Estimates, from a fitted model

# ML-estimated band gap energy [electron volts]; ML-estimated rigidity modulus [GPa]; ML-estimated melting point [K]; ML-estimated high-frequency dielectric constant; ML-estimated characteristic Debye temperature [K]
Cs2Ag2SnSe4 [P2/c] 2.0 9.7 1000 5.3 139
GeBrO 3.8 12.1 630 3.85 185
AlSnAsS 1.1 23.4 1100 9.5 250
AgBi(SbS3)2 [R-3, #148] 1.2 16.5 880 11.4 192
BaZnTeO5 3.5 44.2 1600 3.55 359
SrSiHgTe4 1.4 13.3 1000 8.6 149
EuBi0.99Y0.01W2O9 3.7 46.9 1500 4.63 314
Mo0.69Sn0.31O0.33Se1.67 0.9 23.0 1100 12.2 201
Al0.77Ga0.23As 2.2 43.3 1700 8.7 373
Sm0.9Er2.1NbS3O4 1.9 54 1900 6.1 334
double perovskite Ba2InSbO6 3.1 89 2100 4.13 475
CrFe4AgS8 0.28 28.5 1300 11.2 312
In0.7B0.3N 1.8 81 1600 5.9 480
RbNa2P 1.1 11.1 900 6.2 248
La2Sr2Se2O3 3.2 35.4 1900 4.88 271
B2PbO2 2.8 25.4 980 4.87 242
KCe2Ag3Te5 1.1 15.1 1200 8.6 159
La2CdSnSe6 1.2 24.2 1300 8.4 217
CeTi2NbO8 2.3 64 2000 5.1 481
SrLi2GeO4 [I-42m] 5.7 50 1700 3.10 490
Rb2Ge3(CeS5)2 2.4 14.2 1300 4.39 218
SrSiHgO4 3.7 39.3 1500 3.43 327
Ge(SnO2)2 2.6 26.2 1100 4.72 296
In1.99Cs0.01Se2.99 1.8 13.8 1200 6.8 178